Estimates for ideal, clean interfaces

Compound, Method, Remark, Work of separation [J/m²]
cubic MgAg(111) deposited on hexagonal Re(0001), ML-predicted r²SCAN+rVV10, -, 2.87
cubic YPt₂(100) deposited on cubic ZnTe(100), ML-predicted r²SCAN+rVV10, this method failed a lab check: work of separation, 1.59
cubic Ti₂C(100) deposited on TaN(101̄0) (P6̄m2), ML-predicted r²SCAN+rVV10, -, 2.5
orthorhombic CaZrO₃(001) deposited on cubic Cu₃NbSe₄(110), ML-predicted r²SCAN+rVV10, -, 0.91
trigonal Ta₂N(101̄0) deposited on monoclinic MgWO₄(110), ML-predicted r²SCAN+rVV10, this method failed a lab check: work of separation, 2.01
hexagonal SrAg₅(0001) deposited on tetragonal SnO₂(101), ML-predicted r²SCAN+rVV10, this method failed a lab check: work of separation, 2.12
P63/mmc Co(0001) on Fm-3m VN(100), ML-predicted r²SCAN+rVV10, -, 2.88
AgMg(110) bonded to Bi₂O₃(1̄01), ML-predicted r²SCAN+rVV10, this method failed a lab check: a work of adhesion's change between two substrates, 1.04
hexagonal YCo₅(0001) deposited on cubic PbSe(111), ML-predicted r²SCAN+rVV10, this method failed a lab check: work of separation, 1.74
cubic Nb₃Ge(110) deposited on cubic PbF₂(110), ML-predicted r²SCAN+rVV10, this method failed a lab check: work of separation, 2.03
cubic TmTl(111) deposited on tetragonal RbAlF₄(100), ML-predicted r²SCAN+rVV10, this method failed a lab check: work of separation, 0.94
Cmcm InVO4(011) on Pmc21 AlInN2(100) [wurtzite (11-20)], ML-predicted r²SCAN+rVV10, -, 2.38
tetragonal SrGa₄(112) deposited on cubic CdS(110), ML-predicted r²SCAN+rVV10, this method failed a lab check: work of separation, 0.98
hexagonal K₃As(101̄0) deposited on cubic AlAs(110), ML-predicted r²SCAN+rVV10, -, 0.39
Fd-3m PrMg2(111) on P-3m1 ZrS2(0001), ML-predicted r²SCAN+rVV10, this method failed a lab check: work of separation, 1.92
tetragonal AlInAs₂(100) [zincblende (110)] deposited on orthorhombic P₂O₅(100), ML-predicted r²SCAN+rVV10, -, 0.27